Estimates for ideal, clean interfaces

compound & method & remark & work of separation [J/m²] \\
\hline
monoclinic tantalum ditelluride (20-1)/rhombohedral B$_{13}$C$_2$ (0001) stack & estimated r2SCAN+rVV10 & - & 1.19 \\
zinc-blende aluminum antimonide (111)B/trigonal aluminum phosphate (0001) stack & estimated r2SCAN+rVV10 & - & 0.75 \\
tetragonal diiron boride (101)/cubic carbon (100) stack & estimated r2SCAN+rVV10 & this method failed a lab check: work of separation & 4.44 \\
orthorhombic Ca$_3$VN$_3$ (001)/tetragonal silver aluminum sulfide (110) stack & estimated r2SCAN+rVV10 & - & 1.51 \\
rock-salt protactinium nitride (111)/fcc silver (111) stack & estimated r2SCAN+rVV10 & - & 2.67 \\
hexagonal ruthenium (0001)/cubic vanadium dihydride (111) stack & estimated r2SCAN+rVV10 & - & 3.65 \\
trigonal discandium carbide (01-11)/tetragonal Ta$_2$Ni (110) stack & estimated r2SCAN+rVV10 & - & 3.5 \\
cubic titanium nitride (100)/tetragonal magnesium silicon arsenide (101) stack & estimated r2SCAN+rVV10 & this method failed a lab check: work of separation & 0.99 \\
β-W (100)/tetragonal niobium arsenide (001) stack & estimated r2SCAN+rVV10 & - & 6.23 \\
I4/m Nb5Se4(110) on Pnma Ni2Si(101) & estimated r2SCAN+rVV10 & - & 1.93 \\
Im-3m Mo(111) on Fm-3m Th(111) & estimated r2SCAN+rVV10 & - & 3.49 \\
P6/mmm LaCu2(0001) on R-3c Cr2O3(0001) & estimated r2SCAN+rVV10 & this method failed a lab check: work of separation & 2.93 \\
Pnnm FeSe2(001) on R-3m Ba3P2O8(0001) & estimated r2SCAN+rVV10 & - & 0.42 \\
gold (001)/cubic perovskite-structured potassium tantalate (110) & estimated r2SCAN+rVV10 & this method failed a lab check: a work of adhesion's change between two substrates & 0.64 \\
Heusler Co$_2$MnSn (100)/tetragonal CdZnTe$_2$ (001) [zincblende (100)] stack & estimated r2SCAN+rVV10 & this method failed a lab check: work of separation & 1.86 \\
P21/m Ir4Si5(100) on I4/mmm Pt2Si(112) & estimated r2SCAN+rVV10 & - & 2.6 \\
R-3m LiPb(01-12) on P-6m2 TaN(10-10) & estimated r2SCAN+rVV10 & - & 1.19 \\
hexagonal SrIn$_2$P$_2$ (0001)/rhombohedral RbLaO$_2$ (0001) stack & estimated r2SCAN+rVV10 & - & 0.44 \\
fcc nickel (100)/chalcopyrite-type CuPN$_2$ (110) stack & estimated r2SCAN+rVV10 & this method failed a lab check: work of separation & 2.98 \\
antifluorite dirhodium phosphide (111)/trigonal Ti$_3$O (0001) stack & estimated r2SCAN+rVV10 & - & 4.47 \\
fcc copper (111)/orthorhombic yttrium monosilicide (111) stack & estimated r2SCAN+rVV10 & - & 2.49 \\
Cmc21 HfGeTe4(010) on P-4m2 InGaP2(100) [zincblende (110)] & estimated r2SCAN+rVV10 & - & 0.41 \\
osmium (0001)/ruthenium diboride-structured ruthenium diboride (110) & estimated r2SCAN+rVV10 & this method has passed no lab check, and failed one on pairs that react & 4.47 \\
Pm-3m ZrRu(110) on R-3m TlBiTe2(0001) & estimated r2SCAN+rVV10 & this method failed a lab check: work of separation & 1.64 \\
platinum (001)/silica (100) (rutile type) & estimated r2SCAN+rVV10 & this method failed a lab check: a work of adhesion's change between two substrates & 0.37 \\
cubic germanium telluride (100)/half-Heusler VFeSb (110) stack & estimated r2SCAN+rVV10 & - & 1.73 \\
I4/mcm V5Si3(100) on Pm-3m LiTl(100) & estimated r2SCAN+rVV10 & - & 2.63 \\
tetragonal dicobalt boride (101)/titanium disilicide (001) (Fddd) stack & estimated r2SCAN+rVV10 & - & 4.1 \\
P6/mmm HfB2(10-11) on I4/mmm VNi3(112) & estimated r2SCAN+rVV10 & - & 4.79 \\
trigonal silver subfluoride (01-11)/orthorhombic gadolinium aluminate (100) stack & estimated r2SCAN+rVV10 & this method failed a lab check: work of separation & 1.93 \\
hexagonal palladium monotelluride (10-11)/cubic Co$_2$MnGa (111) stack & estimated r2SCAN+rVV10 & - & 2.83 \\
lead (111)/wurtzite-structured beryllium oxide (10−10) & estimated r2SCAN+rVV10 & this method failed a lab check: a work of adhesion's change between two substrates & 0.4 \\